Estimated by a model fitted to DFT

Compound & Theory & Remark & Interfacial work of separation [J m⁻²] \\
\hline
TbZn(110)/KI(100) stack & ML-predicted r2SCAN+rVV10 & this method failed a lab check: work of separation & 0.5 \\
Nb$_{3}$Te(110)/ZrS$_{3}$(001) stack & ML-predicted r2SCAN+rVV10 & this method failed a lab check: work of separation & 3.57 \\
Co$_{2}$FeSi(111)/Ni$_{3}$N(0001) stack & ML-predicted r2SCAN+rVV10 & - & 4.62 \\
NiAs(10$\bar{1}$1)/Ti(10$\bar{1}$0) stack & ML-predicted r2SCAN+rVV10 & - & 4.13 \\
R3m Ga3PO7(11-20) on Fm-3m Li3Sb(100) & ML-predicted r2SCAN+rVV10 & - & 3.22 \\
Fd-3m Ge(111) on Fm-3m Li2Te(111) & ML-predicted r2SCAN+rVV10 & - & 0.65 \\
Ca(111)/Ti$_{3}$Al(0001) stack & ML-predicted r2SCAN+rVV10 & - & 2.16 \\
TaNi$_{2}$(110)/BaAg$_{5}$(0001) stack & ML-predicted r2SCAN+rVV10 & - & 2.57 \\